# ML estimates

| Crystal | Space group | System | Functional | Remark | Result |
|---|---|---|---|---|---|
| NbOF | No. 14 | - | ML-r²SCAN+U | - | net magnetic moment μ 0.00 μ_B/atom |
| Ca2Pt5Sn | No. 63 | - | ML-r²SCAN | - | ħω of the lowest plasmon 12 eV |
| film of tetragonal yttrium orthovanadate (100) on trigonal hafnium disulfide (0001) | - | - | ML-r²SCAN+rVV10 with HSE06 band edges | - | CBO (film − the substrate) 0.9 eV |
| GeAs2Se4 | R-3m | As vacancy, in the growth that favours it most | ML-r²SCAN+rVV10 with HSE06 band edges | further charges may be stable | E_form at the VBM (q = 0) 0.3 eV |
| La3Ag2In7 | No. 65 | - | ML-r²SCAN | - | elastic stiffness constant C13 47 GPa |
| In6MnAs2 | No. 189 | - | ML-r²SCAN | - | interband part of Im ε(ω) at a photon energy of 0.5 eV 85 |
| Y2Al5Cu2Ni2 | No. 2 | - | ML-r²SCAN | - | longitudinal acoustic velocity 6.1 km/s |
| MgMnFe6 | No. 25 | - | ML-r²SCAN | - | elastic stiffness constant C13 68 GPa |
| EuTmO3 | No. 62 | - | ML-r²SCAN | 4f levels left out | predicted volumetric deformation potential of the energy gap -1.2 eV |
| Ir5Zn4In | No. 123 | - | ML-r²SCAN | - | free-carrier plasma energy without interband screening 6.9 eV |
| La2ZnAl7 | No. 115 | - | ML-r²SCAN | - | cohesive energy (E_coh) 3.9 eV/atom |
| CuCaCr2O8 | No. 119 | - | ML-r²SCAN | - | m_e*[001] 5 m_0 |
| KBiAs2S6 | No. 4 | at 300 kelvin | ML-r²SCAN | - | phonon frequency at which cumulative κ_lat reaches 90% of the total 73 cm-1 |
| Nd2GaTe | No. 63 | - | ML-r²SCAN+rVV10 | - | root-mean-square Fermi velocity 3.9 ×10⁵ m/s |
| Hf3Ti3S3N4O3 | P-1 | - | ML-r²SCAN | - | electronic polarizability α_e 36 Å³ per formula unit |
| ThCo6Ge6 | No. 191 | - | ML-r²SCAN | - | volume-normalised absorption cross-section of a small spherical particle in water over 700–1350 nm 4.9 μm²/μm³ |
| Cr2Co3Si | No. 164 | - | ML-r²SCAN | - | density of states at the Fermi level 0.53 per eV per atom |
| Li5NbO5 | No. 5 | - | ML-r²SCAN | - | D_calc 3.2 g/cm³ |
| ruthenium aluminide (110) on a Ti-terminated tetragonal perovskite-type lead titanate (100) substrate | - | - | ML-r²SCAN+rVV10 | this method failed a lab check | work of adhesion (capped at twice the metal surface energy) 1.7 J m-2 |
| Tb2NiAl6Si4 | No. 166 | - | ML-r²SCAN | - | elastic stiffness constant C12 57 GPa |
| Pd3RuSi4 | Pm | - | ML-r²SCAN | - | volume-normalised absorption cross-section of a small spherical particle in water over 700–1350 nm 5.7 μm²/μm³ |
| La2Ga3Si9Pt15 | No. 36 | - | ML-r²SCAN | - | mean atomic volume 17 A^3/atom |
| C3H3NO2Se2 | P21/c | - | ML-r²SCAN+rVV10 shifted to the HSE06 gap | - | optical constant n at 589 nm 2.3 |
| Ba4OBr6 (10-10) surface | No. 186 | - | ML-r²SCAN+rVV10 | - | tensile surface stress τ averaged over in-plane directions 0.1 N/m |